ML estimates (not simulated directly).

ordered K0.5Rb0.5PoHO3 in Imm2, No. 44 / ML-r²SCANh / clamped-ion dielectric permittivity ε(∞): 3.54
YLuO3 in Cmcm / ML-r2SCAN / clamped-ion dielectric permittivity ε(∞): 4.14